Surrogate-model predictions

Calculations on PdSb₂(110) (Pa-3)/BP(110) (F-43m) with ML-r2SCAN+rVV10 (remark: this method failed a lab check: work of separation) yield an interfacial work of separation of 1.9 J m-2.
With ML-r2SCAN+rVV10, we obtain for the CeO₂(111)–CuAu(101) interface (remark: this method failed a lab check: a work of adhesion's change between two substrates) an interfacial work of separation of 1 J m-2.
Calculations on NdCd(111) (Pm-3m)/LaMg(111) (Pm-3m) with ML-r2SCAN+rVV10 yield an interfacial work of separation of 2.2 J m-2.
With ML-r2SCAN+rVV10, we obtain for Nb₃Pt(100) (Pm-3n)/GeAsSe(001) (Pnna) (remark: this method failed a lab check: work of separation) an interfacial work of separation of 2.8 J m-2.
Calculations on V(100) (Im-3m)/Cu(100) (Fm-3m) with ML-r2SCAN+rVV10 yield an interfacial work of separation of 3.2 J m-2.
Calculations on In(110) (I4/mmm)/SrH₂(011) (Pnma) with ML-r2SCAN+rVV10 (remark: this method failed a lab check: work of separation) yield an interfacial work of separation of 0.7 J m-2.
With ML-r2SCAN+rVV10, we obtain for P63/mcm Y5Si3(10-10) on Fm-3m Au(100) an interfacial work of separation of 3.3 J m-2.
With ML-r2SCAN+rVV10, we obtain for Sc₂C(01-11) (P-3m1)/Ho(0001) (P6₃/mmc) an interfacial work of separation of 2.4 J m-2.